Estimates, from a fitted model

Columns: ML-estimated band gap energy [eV]; ML-estimated ΔH_f [eV/atom]
Tm2MnCuO6: 1.41 -2.78
Hg(YSe2)2: 1.30 -1.58
Cs0.8Rb0.2S3: 2.47 -0.67
LiS3: 2.27 -0.59
MnSb1.88In0.12S4: 1.31 -0.51
K3Ta1.8GeP0.2S11: 2.23 -0.97
Sm2GaN3: 2.32 -1.34
Zn4.54GaSn0.46O7: 3.05 -1.90
Fe2SeO6: 2.19 -1.28
ZnH8SeO8 (No. 120): 5.31 -1.06
Eu2MnSi2S6O: 2.54 -1.72
In2Ag2SnSe6: 1.30 -0.45
Tb2GeO4: 3.54 -3.19
Cu2ZnSn0.2Si0.8S4: 2.52 -0.68
Zn0.51Mg0.49F2: 9.27 -3.25
Rb2BaSnS4: 3.30 -1.45
GdCdBrO2: 3.84 -2.51
Rb8ZrAs4: 0.93 -0.62
Cd0.89Ga0.11O: 2.60 -1.41
AlAs0.02P0.98: 2.43 -0.81
AlIn0.1Ga0.9P2 (No. 216): 2.37 -0.63
RbSbP2Se6: 2.12 -0.45
TiO1.92S0.08: 2.80 -3.20
Co0.15Cu0.85Br: 2.58 -0.55